{"compound": "Ca3La10Zr5", "space_group": "Fm-3m", "method": "ML-r2SCAN", "plasma energy [eV]": 2.08}
{"compound": "Sn5FeCu4", "space_group": "P4/mmm", "method": "ML-r2SCAN", "plasma energy [eV]": 5.76}